Properties predicted by machine learning (not first-principles results):

Zn(BrO3)2·2H2O (P2_1/c) was studied in ML-r²SCAN and r²SCAN+rVV10, where its high-frequency dielectric constant equals 2.98. Within ML-r²SCAN, calcium platinum oxide (Ca4PtO6) (R-3c) is found to have a high-frequency dielectric constant of 4.35. Ba2SrCdH6Br2 (P-4m2) was studied in ML-r²SCAN, where its high-frequency dielectric constant equals 3.92. Within ML-HSE, sodium silver fluoride (NaAg4F7) (P1) is found to have a high-frequency dielectric constant of 3.86. vanadium molybdenum oxide (V2Mo2O11) (C2/m) was studied in ML-r²SCAN+U, where its high-frequency dielectric constant equals 6.11. Ge3(PO4)F3 (P1) was studied in ML-HSE, where its high-frequency dielectric constant equals 2.77. Within ML-HSE, Fr2Sr3Cu2As2S10 (C2/m) is found to have a high-frequency dielectric constant of 4.82. Within ML-HSE, KTlBr4 (Pnna) is found to have a high-frequency dielectric constant of 3.35. LuSeI (Pmmn) was studied in ML-r²SCAN, where its r2SCAN electronic dielectric constant equals 5.07. ZrS(SeS3) (P21/m) was studied in ML-r²SCAN, where its high-frequency dielectric constant equals 7.68. cesium rubidium potassium fluoride (Cs2RbK3F6) (C2/m) was studied in ML-HSE, where its high-frequency dielectric constant equals 2.05. tin rhenium fluoride (SnReF6) (Fm-3m) was studied in ML-r²SCAN+U and HSE06, where its high-frequency dielectric constant equals 2.35. Within ML-HSE, sodium lithium molybdenum oxide (NaLi3MoO5) (Pnnm) is found to have a high-frequency dielectric constant of 3.14. Within ML-r²SCAN and r²SCAN+rVV10, hafnium zirconium sulfide (HfZrS6) (Pm) is found to have a high-frequency dielectric constant of 7.00. ScRhO3 (P21/c) was studied in ML-r²SCAN, where its high-frequency dielectric constant equals 8.1. Mg7CdAg16Ge8S32 (P-1) was studied in ML-HSE, where its high-frequency dielectric constant equals 5.41.